# A fitted model's guesses for materials that may not exist

According to ML-r2SCAN meta-GGA, orthorhombic GeLa3N3O2 in Fmm2, No. 42 has an electron effective mass of 0.92 electron masses.
According to ML-r²SCAN+rVV10, Au3NpPu2Se6 in C2/m has an electron effective mass of 11.9 electron masses.
At the ML-r²SCAN+U level, orthorhombic MnO8Sb2V in Cmmm, No. 65 shows an electron effective mass of 4.2 electron masses.
At the ML-r2SCAN meta-GGA level, trigonal CsO6RhTe in P312, No. 149 shows an electron effective mass of 16.6 electron masses.
According to ML-r2SCAN meta-GGA, monoclinic Ca2INa3O6 in C2/m, No. 12 has an electron effective mass of 0.74 electron masses.
At the ML-r²SCAN+U+rVV10 level, cubic C3H3FeLiO6 in P213, No. 198 shows an electron effective mass of 24.8 electron masses.
At the ML-r²SCAN, without spin-orbit coupling, over all directions level, orthorhombic BeO3Si in Ibam, No. 72 shows an electron effective mass of 0.51 electron masses.
At the ML-r²SCAN+rVV10 level, monoclinic CsI4In in P21/c, No. 14 shows an electron effective mass of 1.02 electron masses.
At the ML-r²SCAN+rVV10 level, Ra2Mg2Sb2O in I4/mmm shows an electron effective mass of 0.216 electron masses.
At the ML-r2SCAN meta-GGA level, triclinic In6La2O20Pt3Zr in P-1, No. 2 shows an electron effective mass of 0.66 electron masses.
At the ML-HSE06 with spin-orbit coupling where it matters, over all directions level, monoclinic CsSe3SnTl in C2/m, No. 12 (carriers: electrons) shows an electron effective mass of 0.83 electron masses.
According to ML-r²SCAN+rVV10, cubic Br6Cs2Ge in Fm-3m, No. 225 has an electron effective mass of 0.37 electron masses.